Calculated results with some random noise added

| formula | space group | system | theory | remark | result |
|---|---|---|---|---|---|
| β-Ga₂O₃ | C2/m, #12 | migration of the silicon interstitial, net charge +4 | approximate r2SCAN meta-GGA | In r2SCAN a form with the displaced host atom further from the guest, or the host further rearranged, lies up to 0.2 eV below the lowest compact form | migration barrier (along [0 0 1]) 0.88 eV |
| hexagonal La₂O₃ | - | Al_La–Hf_La | approximate HSE06 hybrid DFT | the host may rearrange around Al_La–Hf_La(+2) | transition level above valence band (+2/+1) 0.23 eV |